Sc7HfV7O28(CO4) (Cm)
functional: ML-DFT (PBEsol)
bulk modulus B0: 142 GPa

La3Pt8Cu3 (C2/m)
functional: ML-r2SCAN meta-GGA
bulk modulus B0: 150 GPa